Rough figures, taken from calculations and perturbed at random.

For a system consisting of vacancy-assisted diffusion of substitutional ruthenium on titanium sites in hcp Ti, the approximate DFT (r2SCAN) solute-vacancy binding energy (positive = attractive) is 0.3 eV.
The approximate r²SCAN+rVV10 functional places the work of interfacial separation for cubic Si(110) with an orthorhombic CaTiO₃(001) overlayer at 1.67 J/m^2.
The short answer is that the approximate DFT (r2SCAN) activation energy of diffusion for vacancy-assisted diffusion of substitutional vanadium on copper sites in fcc Cu is 1.82 eV.
As for Mg on B's site next to a vacancy of B in h-BN (P63/mmc) (remark: Mg_B–v_B(+1) can rearrange into a lower defect; Mg_B–v_B can rearrange into a lower defect; v_B can rearrange into a lower defect), the pair binding energy for Mg_B (q = +1) + V_B (q = 0) → (Mg_B-V_B) (q = +1) (> 0 is attractive) with approximate PBE0 comes out at 3.5 eV.
The approximate DFT (r2SCAN) result for the work per unit area to separate the interface without relaxation of a Hf₃Ca electrode on a-Al₂O₃ (remark: a learned potential made the glass) is about 2.91 J/m^2.
For Cl solute in Ni at 750 K, the approximate DFT (r2SCAN) grain-boundary segregation free energy ΔG_seg is about -1.17 eV.
Approximate DFT (r2SCAN) predicts the charge-state transition level (+/0) referenced to the VBM for the sulfur-tin pair (S_C–Sn_C) in C (Fd3̄m) (remark: S_C–Sn_C(0) has rearranged away from the named sites; the host may rearrange around S_C–Sn_C(0); S_C–Sn_C(0) may not be converged) to be about 1.87 eV.
Evaluating the activation energy of diffusion for Ta migration by the vacancy mechanism in Ti (P63/mmc, hcp, on Ti's site, paired with a vacancy of Ti) with approximate DFT (r2SCAN) gives about 2.99 eV.
The entry for C on O's site next to F on O's site in bixbyite In2O3 (Ia-3) records the approximate hybrid DFT (HSE06) pair binding energy for C_O (q = +2) + F_O (q = +1) + 4 e⁻ → (C_O-F_O) (q = -1) (> 0 is attractive) as about 0.45 eV.
[approximate DFT (r2SCAN)] The segregation energy per point defect for a Σ9(221) boundary in molybdenum with its spacious atomic site left vacant is about -0.6 eV.
Property: pair binding energy for neutral defects (> 0 is attractive); system: the carbon-gallium pair (C_O–Gaᵢ) in beta-Ga₂O₃; approximate hybrid DFT (HSE06) value: about 3.5 eV.
